BaDyIO6 in P312, trigonal by ML-r2SCAN => electron effective mass along [001] 0.82 m₀
In0.25Ga0.75As0.1875Sb0.8125/Ga0.9375In0.0625Sb heterostructure grown on In0.875Ga0.125Sb(001) by ML-HSE06 with spin–orbit coupling => predicted band gap of In0.0625Ga0.9375Sb 0.148 eV
Y3NiN in P2/m, monoclinic by ML-r²SCAN+rVV10 => spin polarisation of the current 5 %
RhPdCuAl in F-43m, cubic by ML-r2SCAN => spin polarization P at the Fermi energy -7 %
BrH4RuBP2O8(OH) in P21/c, monoclinic by ML-r²SCAN+U => single-crystal elastic constant C66 22.5 GPa
K3LiHf2O6 in C2/m by ML-r²SCAN shifted to the HSE06 gap => static refractive index n(0) 1.82
Ba2Au3Zn5 in Ibam, orthorhombic by ML-r2SCAN => ħω_p (max) 4.01 eV
Hf7Nb3Zn6Co5 in I4/mmm, tetragonal by ML-r2SCAN => ε2 at 5 eV excluding the intraband (Drude) term 9.8
Pnma MoGe2(101) on P42/mnm RuO2(100), fit 4 by ML-r²SCAN+rVV10 => V_CPD -1.15 eV
BaSn3Te4 in P4/mmm, tetragonal by ML-r²SCAN+rVV10 => hydrostatic pressure coefficient of the energy gap -66 meV/GPa
RhAg3Si in Cmcm by ML-r2SCAN => ε2 at 2 eV excluding the intraband (Drude) term 13.9
AlCl3 in P312 by ML-r²SCAN+U+rVV10 => vibrational free energy at 50 K 43.2 meV/atom
Y3Mg3Zn2In2Cu30 in R3m, rhombohedral by ML-r2SCAN => cohesive energy per atom 3.68 eV per atom
Sc2Br3F2 in C2/m by ML-r²SCAN+U => atomic volume 24.7 Å³/atom
Sr3LaRhO6 in R-3c, rhombohedral, 300 K by ML-r2SCAN => phonon frequency below which 50% of the heat is carried 64.5 cm-1
SrSeO3 in Pbam by ML-r2SCAN => valence-band separation Ev1 − Ev2 0.001 eV